Estimated by a model fitted to DFT

ML-HSE06 predicts that Fe at a site normally held by Hf with Na at an interstitial site as its nearest neighbour in ferroelectric orthorhombic HfO2 has a binding energy (positive if they attract) (Fe_Hf(+1) + Na_i(+1) → Fe_Hf–Na_i(+2)) of 0.07 eV. ML-estimated HSE06 predicts that the nearest-neighbour configuration of As occupying one Si site and one Nb atom in place of a host Si atom in α-quartz SiO2 has a pair binding energy at total charge 0 of 2.24 eV.